{"compound": "KTlIn2Se4", "space_group": "P4/mcc", "system": "Mg on Tl's site", "method": "ML-r2SCAN+rVV10 with HSE06 band edges", "remark": "further charges may be stable", "(0/−) thermodynamic transition level above the valence band edge [eV]": 1.8}
{"compound": "LaSc0.75Y0.25O3/LaScO3 heterostructure, (001) orientation, at the in-plane lattice constant of Sr0.5Ca0.5HfO3", "method": "an ML model of a dielectric-dependent hybrid + spin-orbit coupling", "remark": "this method failed a lab check", "E_v(LaSc0.75Y0.25O3) - E_v(LaScO3) [eV]": 0.0}